compound & functional & remark & valence band offset Ev(Zn₀.₂₅Mg₀.₇₅S) − Ev(ZnS₀.₆₂₅Te₀.₃₇₅) [eV] \\
\hline
interface of ZnₓMg₁₋ₓS (x = 0.25) with ZnS₁₋ₓTeₓ (x = 0.375), pseudomorphic on GaAs(110) & ML-HSE06 + spin-orbit coupling & this method failed a lab check & -1.74 \\